Predictions of a model fitted to DFT for known or invented materials (not first-principles results):

With ML-r²SCAN+rVV10 with HSE06 band edges, we obtain for I-42d ZnSiAs2(110) on R-3m RbHoO2(10-14) (remark: 4f levels left out) a barrier height for holes going from the film to the substrate of 1.70 eV.
Calculations on trigonal CaMg₂Bi₂ (0001)/trigonal CaMg₂As₂ (10-11) with ML-r²SCAN+rVV10 with HSE06 band edges yield a barrier height for holes going from the film to the substrate of 1.11 eV.
Calculations on orthorhombic Zn₂SnO₄ (100) [spinel (110)]/rhombohedral NaNO₃ (10-11), lattice match 2 with ML-r²SCAN+rVV10 with HSE06 band edges yield a barrier height for holes going from the film to the substrate of 1.27 eV.
With ML-r²SCAN+rVV10 with HSE06 band edges, we obtain for orthorhombic Na₂PtO₂ (001)/tetragonal ZnGeP₂ (101) a barrier height for holes going from the film to the substrate of -0.14 eV.
Calculations on tetragonal SrS₂ (100)/rhombohedral Al₆Ge₅ (11-20) with ML-r²SCAN+rVV10 with HSE06 band edges yield a barrier height for holes going from the film to the substrate of -0.80 eV.
Calculations on sulvanite-type Cu₃TaTe₄ (100)/orthorhombic BiInO₃ (110) with ML-r²SCAN+rVV10 with HSE06 band edges yield a barrier height for holes going from the film to the substrate of 1.61 eV.
With ML-r²SCAN+rVV10 with HSE06 band edges, we obtain for rhombohedral RbHoSe₂ (10-14)/orthorhombic SrV₂O₆ (001) (remark: 4f levels left out) a barrier height for holes going from the film to the substrate of 3.06 eV.
With ML-r²SCAN+rVV10 with HSE06 band edges, we obtain for cubic LaAlO₃ (100)/tetragonal Sr₂TiO₄ (001) a barrier height for holes going from the film to the substrate of -0.17 eV.
Calculations on Fm-3m BaSe(100) on I41/a AgTcO4(001) with ML-r²SCAN+rVV10 with HSE06 band edges yield a barrier height for holes going from the film to the substrate of 1.83 eV.
Calculations on rhombohedral KNdS₂ (10-14)/cubic CdS (110) with ML-r²SCAN+rVV10 with HSE06 band edges (remark: 4f levels left out) yield a barrier height for holes going from the film to the substrate of -0.21 eV.
Calculations on tetragonal PbTiO₃ (210)/α-SrBr₂ (110) with ML-r²SCAN+rVV10 with HSE06 band edges yield a barrier height for holes going from the film to the substrate of 0.64 eV.
With ML-r²SCAN+rVV10 with HSE06 band edges, we obtain for monoclinic ZrSe₃ (001)/cubic Si (110), lattice match 2 a barrier height for holes going from the film to the substrate of -0.06 eV.
With ML-r²SCAN+rVV10 with HSE06 band edges, we obtain for rhombohedral TlBiTe₂ (01-12)/cubic MgTe₂ (110) a barrier height for holes going from the film to the substrate of 0.38 eV.
Calculations on orthorhombic Ag₂SO₄ (111)/cubic BaSnO₃ (110), lattice match 2 with ML-r²SCAN+rVV10 with HSE06 band edges yield a barrier height for holes going from the film to the substrate of 0.39 eV.
With ML-r²SCAN+rVV10 with HSE06 band edges, we obtain for monoclinic LuNbO₄ (010)/monoclinic BiScO₃ (010) a barrier height for holes going from the film to the substrate of -1.04 eV.
Calculations on monoclinic ZrS₃ (001)/orthorhombic InGaN₂ (100) [wurtzite (11-20)] with ML-r²SCAN+rVV10 with HSE06 band edges yield a barrier height for holes going from the film to the substrate of -1.16 eV.
With ML-r²SCAN+rVV10 with HSE06 band edges, we obtain for cubic Si (100)/cubic BaF₂ (111) a barrier height for holes going from the film to the substrate of 5.69 eV.
Calculations on cubic ZnSe (110)/antiperovskite K₃OI (100) with ML-r²SCAN+rVV10 with HSE06 band edges yield a barrier height for holes going from the film to the substrate of -0.82 eV.
With ML-r²SCAN+rVV10 with HSE06 band edges, we obtain for C2/c NdNbO4(22-1) on R-3m SrUO4(01-12), fit 2 (remark: 4f levels left out) a barrier height for holes going from the film to the substrate of -0.08 eV.
With ML-r²SCAN+rVV10 with HSE06 band edges, we obtain for rhombohedral CaCO₃ (0001)/rhombohedral NaScO₂ (0001) a barrier height for holes going from the film to the substrate of -1.41 eV.
With ML-r²SCAN+rVV10 with HSE06 band edges, we obtain for orthorhombic YAlO₃ (001)/tetragonal HfO₂ (100) a barrier height for holes going from the film to the substrate of -0.19 eV.
Calculations on rhombohedral MoS₂ (0001)/trigonal Hf₂N₂S (01-11) with ML-r²SCAN+rVV10 with HSE06 band edges yield a barrier height for holes going from the film to the substrate of -0.27 eV.
With ML-r²SCAN+rVV10 with HSE06 band edges, we obtain for M'-GdTaO₄ (001)/cubic ZnS (100) (remark: 4f levels left out) a barrier height for holes going from the film to the substrate of -2.57 eV.
With ML-r²SCAN+rVV10 with HSE06 band edges, we obtain for tetragonal Si₃Ge (112) [diamond structure (110)]/rhombohedral InSe (0001) a barrier height for holes going from the film to the substrate of 0.36 eV.
Calculations on orthorhombic RuSb₂ (101)/tetragonal CdZnTe₂ (001) [zincblende (100)] with ML-r²SCAN+rVV10 with HSE06 band edges yield a barrier height for holes going from the film to the substrate of 0.54 eV.
With ML-r²SCAN+rVV10 with HSE06 band edges, we obtain for I-42m Cu2HgSiTe4(001) on P-3m1 BaDy2Bi2(0001), fit 2 (remark: 4f levels left out) a barrier height for holes going from the film to the substrate of -0.23 eV.
Calculations on trigonal CaCd₂As₂ (0001)/cubic Xe (111) with ML-r²SCAN+rVV10 with HSE06 band edges yield a barrier height for holes going from the film to the substrate of 4.22 eV.
With ML-r²SCAN+rVV10 with HSE06 band edges, we obtain for brownmillerite Ba₂In₂O₅ (100)/cubic GaAs (110) a barrier height for holes going from the film to the substrate of -0.87 eV.
Calculations on rhombohedral KPrO₂ (0001)/hexagonal CdSe (10-10) with ML-r²SCAN+rVV10 with HSE06 band edges (remark: 4f levels left out) yield a barrier height for holes going from the film to the substrate of 1.28 eV.
With ML-r²SCAN+rVV10 with HSE06 band edges, we obtain for orthorhombic LaYO₃ (001)/rhombohedral LiTaO₃ (11-20) a barrier height for holes going from the film to the substrate of 0.74 eV.
Calculations on chalcopyrite CaGeN₂ (110)/cubic BeS (110) with ML-r²SCAN+rVV10 with HSE06 band edges yield a barrier height for holes going from the film to the substrate of 0.32 eV.
Calculations on orthorhombic Ca₃VN₃ (010)/cubic BaSnO₃ (100) with ML-r²SCAN+rVV10 with HSE06 band edges yield a barrier height for holes going from the film to the substrate of 2.45 eV.